{"formula": "tetragonal MgMnF4", "sg": "P4/n, tetragonal", "xc": "ML-r2SCAN+U and HSE06", "static relative permittivity": 8.5}
{"formula": "rhombohedral TlNb(BeO3)2", "sg": "R-3, rhombohedral", "xc": "ML-r2SCANh", "static relative permittivity": 23.6}
{"formula": "orthorhombic LiBaLaTe3", "sg": "Cmcm, orthorhombic", "xc": "ML-r2SCAN meta-GGA", "static relative permittivity": 14.4}
{"formula": "trigonal Ra2LuTaO6", "sg": "P-3m1, trigonal", "xc": "ML-PBE0", "static relative permittivity": 33.6}
{"formula": "stannite-type Ag2FeSnS4", "xc": "ML-r2SCAN meta-GGA", "static relative permittivity": 10.3}
{"formula": "tetragonal Ca4SnAs4", "sg": "P42/nmc, tetragonal", "xc": "ML-r2SCAN and r2SCAN+rVV10", "static relative permittivity": 17.3}
{"formula": "CsScGeS3", "sg": "C2/c", "xc": "ML-r2SCAN and r2SCAN+rVV10", "static relative permittivity": 13.8}
{"formula": "monoclinic Rb2BaP4O12", "sg": "Cm, monoclinic", "xc": "ML-r2SCAN meta-GGA", "static relative permittivity": 6.22}
{"formula": "triclinic Ca3ZnSi2Sn3O14", "sg": "P-1, triclinic", "xc": "ML-r2SCAN+U and HSE06", "static relative permittivity": 15.5}
{"formula": "monoclinic ordered Y2Se1.5S1.5", "sg": "P21, monoclinic", "xc": "ML-r2SCAN and r2SCAN+rVV10", "static relative permittivity": 16.4}
{"formula": "cubic ZrOSe", "sg": "P213, cubic", "xc": "ML-r2SCAN meta-GGA", "static relative permittivity": 18.4}
{"formula": "Mg2Mn2Cd3Sn8Se15", "sg": "C2/c", "xc": "ML-r2SCAN meta-GGA", "static relative permittivity": 64.5}
{"formula": "orthorhombic K2Ge3Se4", "sg": "Fmmm, orthorhombic", "xc": "ML-r2SCAN and r2SCAN+rVV10", "static relative permittivity": 12.9}
{"formula": "orthorhombic HfIn2B2MoO11", "sg": "Pmm2, orthorhombic", "xc": "ML-r2SCAN meta-GGA", "static relative permittivity": 17.4}
{"formula": "monoclinic PuNpPb6O12", "sg": "Cc, monoclinic", "xc": "ML-r2SCAN+U and HSE06", "static relative permittivity": 28.2}
{"formula": "triclinic Zn2SbV3O8", "sg": "P1, triclinic", "xc": "ML-r2SCAN+U and HSE06", "static relative permittivity": 15.6}
{"formula": "Mn7(HPO4)4(PO4)2", "sg": "P-1", "xc": "ML-r2SCAN+U and HSE06", "static relative permittivity": 7.9}
{"formula": "orthorhombic Al2GeO5", "sg": "Cmcm, orthorhombic", "xc": "ML-HSEsol", "static relative permittivity": 11.5}
{"formula": "orthorhombic CaNaF6", "sg": "Pbcm, orthorhombic", "xc": "ML-r2SCAN and HSE06", "static relative permittivity": 9.7}
{"formula": "monoclinic YBi7Si8O28", "sg": "C2, monoclinic", "xc": "ML-r2SCANh", "static relative permittivity": 18.6}
{"formula": "monoclinic Ga2Ge2O7", "sg": "C2/c, monoclinic", "xc": "ML-HSE06 hybrid DFT", "static relative permittivity": 8.4}
{"formula": "cubic ordered In0.25Al0.75Sb", "sg": "P-43m, cubic", "xc": "ML-r2SCAN and r2SCAN+rVV10", "static relative permittivity": 12.5}
{"formula": "orthorhombic Nb7VO20", "sg": "Immm, orthorhombic", "xc": "ML-r2SCAN meta-GGA", "static relative permittivity": 84}
{"formula": "orthorhombic CaSn4Pb3S3O9", "sg": "Pmm2, orthorhombic", "xc": "ML-r2SCAN and r2SCAN+rVV10", "static relative permittivity": 35.4}
{"formula": "monoclinic CsMoO2(NO3)3", "sg": "C2, monoclinic", "xc": "ML-r2SCAN meta-GGA", "static relative permittivity": 5.17}
{"formula": "trigonal BaCa2Sn3Te3O18", "sg": "P312, trigonal", "xc": "ML-r2SCAN and r2SCAN+rVV10", "static relative permittivity": 8.9}
{"formula": "Sr2FeTeO6", "sg": "P-1", "xc": "ML-r2SCAN+U and HSE06", "static relative permittivity": 16.2}
{"formula": "monoclinic KRb4Mg3CoCl13", "sg": "P21/m, monoclinic", "xc": "ML-r2SCAN+U+rVV10 and HSE06", "static relative permittivity": 6.7}
{"formula": "Bi2SeS2", "sg": "R3m", "xc": "ML-r2SCAN+rVV10", "static relative permittivity": 57.5}
{"formula": "monoclinic Ta6CdCuPd3O20", "sg": "Cm, monoclinic", "xc": "ML-r2SCAN meta-GGA", "static relative permittivity": 48.2}
{"formula": "trigonal MgAg2S2", "sg": "P-3m1, trigonal", "xc": "ML-r2SCAN meta-GGA", "static relative permittivity": 19.6}
{"formula": "tetragonal PZT 25/75", "sg": "I4mm, tetragonal", "xc": "ML-r2SCANh", "static relative permittivity": 72}